Estimates for ideal, clean interfaces

At the ML-predicted r2SCAN+rVV10 level, tetragonal YSi2(001) grown on rhombohedral Ni3C(11-23) shows an interfacial work of separation of 3.71 J m-2.